Estimates for ideal, clean interfaces

| Compound | Functional | Remark | Result |
|---|---|---|---|
| Pm3̄m YZn (111)/P6₃/mmc Pt₂B (101̄0) interface | estimated r2SCAN+rVV10 | - | ideal work of separation (W_sep) 3.8 J/m² |
| P6₃/mmc ruthenium (0001)/P6̄2m Pd₂Ge (101̄0) interface | estimated r2SCAN+rVV10 | - | ideal work of separation (W_sep) 3.62 J/m² |
| P6/mmm YGa2(10-11) on Pm-3m TmMg(100) | estimated r2SCAN+rVV10 | - | ideal work of separation (W_sep) 2.38 J/m² |
| I4/mcm Mo2B(211) on Pm-3m AuZn(100) | estimated r2SCAN+rVV10 | - | ideal work of separation (W_sep) 3.15 J/m² |
| Fd3̄m HfW₂ (100)/P4/mmm CoPt (101) interface | estimated r2SCAN+rVV10 | - | ideal work of separation (W_sep) 4.49 J/m² |
| R-3m LaSb5O12(10-14) on Pnma ScAlO3(100) | estimated r2SCAN+rVV10 | - | ideal work of separation (W_sep) 1.29 J/m² |
| Pbca palladium disulfide (001)/Pnma antimony trisulfide (100) interface | estimated r2SCAN+rVV10 | - | ideal work of separation (W_sep) 0.27 J/m² |
| Fm3̄m palladium (111)/P4₂/mnm magnesium fluoride (100) interface | estimated r2SCAN+rVV10 | this method failed a lab check: work of separation | ideal work of separation (W_sep) 0.46 J/m² |
| Pna21 ZnCl2(100) on R-3m LaCuO2(01-12) | estimated r2SCAN+rVV10 | - | ideal work of separation (W_sep) 1.08 J/m² |
| lead (001)/Zr-terminated calcium zirconate (010) (orthorhombic perovskite type) stack | estimated r2SCAN+rVV10 | this method failed a lab check: a work of adhesion's change between two substrates | separation work 0.54 J/m² |
| Fd3̄m lanthanum stannate (100)/Fm3̄m strontium telluride (100) interface | estimated r2SCAN+rVV10 | - | ideal work of separation (W_sep) 1.29 J/m² |
| P6₃/mmc erbium (0001)/P6₃/mmc manganese telluride (101̄2) interface | estimated r2SCAN+rVV10 | this method failed a lab check: work of separation | ideal work of separation (W_sep) 1.86 J/m² |
| I4/mcm Cr₅B₃ (101)/Fm3̄m iridium (110) interface | estimated r2SCAN+rVV10 | - | ideal work of separation (W_sep) 5.7 J/m² |
| Pa-3 PdAs2(111) on P3112 V6C5(0001) | estimated r2SCAN+rVV10 | - | ideal work of separation (W_sep) 3.13 J/m² |
| Pm3̄n Mo₃Ga (100)/Fm3̄m aluminum (111) interface | estimated r2SCAN+rVV10 | - | ideal work of separation (W_sep) 4.15 J/m² |
| Fm3̄m silver (111)/P2₁/m tantalum trisulfide (101̄) interface | estimated r2SCAN+rVV10 | - | ideal work of separation (W_sep) 0.66 J/m² |
| lanthanum (111)/zirconium nitride (001) (rock salt type) stack | estimated r2SCAN+rVV10 | this method has passed no lab check, and failed one on pairs that react | separation work 2.12 J/m² |
| Cmcm scandium monosilicide (001)/Pna2₁ lithium triborate (100) interface | estimated r2SCAN+rVV10 | this method failed a lab check: work of separation | ideal work of separation (W_sep) 0.9 J/m² |
| Fm-3m Co(100) on Pm-3m KHgF3(100) | estimated r2SCAN+rVV10 | this method failed a lab check: work of separation | ideal work of separation (W_sep) 2.4 J/m² |
| P6₃/mmc Hf₃Al₃C₅ (0001)/Pm3̄m ruthenium aluminide (110) interface | estimated r2SCAN+rVV10 | - | ideal work of separation (W_sep) 3.62 J/m² |
| P4/nmm TaMoN (001)/Pm3̄m TbHg (110) interface | estimated r2SCAN+rVV10 | - | ideal work of separation (W_sep) 2.08 J/m² |
| P6/mmm yttrium disilicide (101̄0)/Pm3̄m thallium chloride (100) interface | estimated r2SCAN+rVV10 | this method failed a lab check: work of separation | ideal work of separation (W_sep) 0.28 J/m² |
| platinum (001)/titanium monosilicide (210) (FeB type) stack | estimated r2SCAN+rVV10 | this method has passed no lab check, and failed one on pairs that react | separation work 4.73 J/m² |
| bismuth (0001)/lanthanum oxyorthosilicate (100) (X1 oxyorthosilicate type) stack | estimated r2SCAN+rVV10 | this method failed a lab check: a work of adhesion's change between two substrates | separation work 0.43 J/m² |
| P4/mmm BaNb₄O₆ (001)/P6₃/mmc Zr₃Al₃C₅ (0001) interface | estimated r2SCAN+rVV10 | - | ideal work of separation (W_sep) 2.08 J/m² |
| Pm-3m TiRe(110) on F-43m ZnS(110) | estimated r2SCAN+rVV10 | this method failed a lab check: work of separation | ideal work of separation (W_sep) 2.61 J/m² |
| Pm-3n Mo3Ge(100) on P6/mmm BaAg5(0001) | estimated r2SCAN+rVV10 | - | ideal work of separation (W_sep) 2.51 J/m² |
| Fm-3m PbF2(110) on Fm-3m Cs2PbCl6(110) | estimated r2SCAN+rVV10 | - | ideal work of separation (W_sep) 0.18 J/m² |
| P3₁21 aluminum phosphate (0001)/P3̄m1 BaMg₂Sb₂ (0001) interface | estimated r2SCAN+rVV10 | - | ideal work of separation (W_sep) 1.74 J/m² |
| Fddd SrN₆ (001)/Fm3̄m ceria (111) interface | estimated r2SCAN+rVV10 | - | ideal work of separation (W_sep) 0.59 J/m² |
| P4₂/mnm titanium dioxide (110)/I4̄2m silver zinc tin sulfide (103) interface | estimated r2SCAN+rVV10 | - | ideal work of separation (W_sep) 0.4 J/m² |
| Im-3m Mo(100) on R-3m RbLuSe2(10-14) | estimated r2SCAN+rVV10 | this method failed a lab check: work of separation | ideal work of separation (W_sep) 1.25 J/m² |